- Ba₂Sn₄Ga₃Si in P4̄m2: ML-r2SCAN meta-GGA absorptive part ε2 of the complex permittivity for 633 nm light 25
- TiNbZnSn in Pmmm: ML-r2SCAN meta-GGA absorptive part ε2 of the complex permittivity for 633 nm light 17
- Pt₆AgMo in P4/mmm: ML-r2SCAN meta-GGA absorptive part ε2 of the complex permittivity for 633 nm light 42
- SrCa₂MgAl₆Cu₃ in Pmmm: ML-r2SCAN meta-GGA absorptive part ε2 of the complex permittivity for 633 nm light 22
- Y₈In in R3̄c: ML-r2SCAN meta-GGA absorptive part ε2 of the complex permittivity for 633 nm light 16
- SrCaSi4 in I41/amd: ML-r2SCAN meta-GGA absorptive part ε2 of the complex permittivity for 633 nm light 12
- ZrNb₂Ge in Cmcm: ML-r2SCAN meta-GGA absorptive part ε2 of the complex permittivity for 633 nm light 23
- CuGa₆S₄ in Cmcm: ML-r2SCAN meta-GGA absorptive part ε2 of the complex permittivity for 633 nm light 10
- Zr₄In₂Ni₃Pd₃ in P2/m: ML-r2SCAN meta-GGA absorptive part ε2 of the complex permittivity for 633 nm light 22
- Ca₃Al₈Ga₃Ni₄Os₄ in R3̄m: ML-r2SCAN meta-GGA absorptive part ε2 of the complex permittivity for 633 nm light 16
- Hf₂Sn in P6₃/mmc: ML-r2SCAN meta-GGA absorptive part ε2 of the complex permittivity for 633 nm light 21
- Pd₃Au₂Zn₄ in C2/m: ML-r2SCAN meta-GGA absorptive part ε2 of the complex permittivity for 633 nm light 9
- SrRh₃Sn₂ in Pm: ML-r2SCAN meta-GGA absorptive part ε2 of the complex permittivity for 633 nm light 16
- Ba₂PdPt₄Sb₃ in P4̄m2: ML-r2SCAN meta-GGA absorptive part ε2 of the complex permittivity for 633 nm light 16
- TaFe₇Si₅Ge₄ in Imm2: ML-r2SCAN meta-GGA absorptive part ε2 of the complex permittivity for 633 nm light 20
- YSi₂ in Cmmm: ML-r2SCAN meta-GGA absorptive part ε2 of the complex permittivity for 633 nm light 20